compound	space group	case	functional	remark	result
Sr9Ca17BaO27	R3m	-	ML-r2SCAN	-	formation energy -3.07 eV per atom
Mn₂Ir₆B	#225	-	ML-r2SCAN	-	plasma frequency 4.24 eV
BaSr₂Nb₆F₂₀	#15	-	ML-r2SCAN	-	bulk modulus 35.1 GPa
SiSb₃As₂S₁₁N	#36	-	ML-HSE06	-	predicted band gap 2.27 eV
amorphous 63Ga₂O₃–37Al₂O₃ (mol%)	-	-	ML-r2SCAN	a learned potential made the glass	static dielectric constant 10.3
amorphous Bi65Zr23N10Si2 oxide	-	-	ML-r2SCAN	a learned potential made the glass	static dielectric constant 24.8
(010)-oriented orthorhombic LaS₂ surface	-	from the bulk band edges	ML-r2SCAN	-	ionization energy 5.58 eV
PtSn₂/AlN (101̄0)	-	-	ML-r2SCAN	-	interface energy 2.09 J/m²
In₂RuO₆	#166	-	ML-r2SCAN	without LO-TO splitting	highest zone-center phonon 728 cm⁻¹
Ag (110)–monolayer Sb₂Te₃ interface	-	-	ML-r²SCAN+rVV10 with HSE06 band edges	this method failed a lab check	electron barrier -0.32 eV
Sr3Co2O4Cl2	I4/mmm	-	ML-HSE06	-	predicted band gap 3.33 eV
C22H32Na2O16	P-1	(001) surface	ML-r2SCAN	-	adsorption energy of CO by r2SCAN -0.29 eV
Co₃Rh gate electrode on a-ZrO₂, with 2 interfacial O atoms per nm²	-	-	ML-r2SCAN	a learned potential made the glass; this method failed a lab check	effective work function 4.71 eV
Au (001) on rhombohedral trifluoride-structured AlF₃ (112̄0)	-	-	ML-r²SCAN+rVV10	this method failed a lab check	work of separation 0.26 J/m²
GeSc₂Se₄	#227	neutral V_Sc, at the Sc-rich extreme	ML-r2SCAN	-	formation energy 5.44 eV
W₄₃Ta₄₉Ni₈ glass	-	-	ML-r2SCAN	a learned potential made the glass	formation energy 0.22 eV/atom